Machine-learning estimates, not calculations

[ML-estimated hybrid DFT (HSE06)] HfO2 (Pca21), Te on O's site next to interstitial H: binding energy of the complex for neutral defects (energy released on pairing) = 0.41 eV
[ML-estimated hybrid DFT (HSE06)] sapphire (Al2O3), Sc_Al–N_O: binding energy of the complex for N_O^{+3} + Sc_Al^{+1} ⇌ (N_O–Sc_Al)^{+4} (energy released on pairing) = 0.53 eV